Machine-learning estimates, not calculations

formula  system  method  neutral-state association energy [eV]
monoclinic HfO2  Be_i defect in the first coordination shell of F on the O sublattice  estimated HSE06  0.51